At 300 K, I₂O₇ has an ML-estimated linear thermal expansivity of 37.6 10⁻⁶/K.